Estimates from a network trained on simulations (not calculations):

Calculations on Sc2Ti4Al3C3 (space group C2/c) with ML-r2SCAN yield a ΔH_f of -0.75 eV per atom.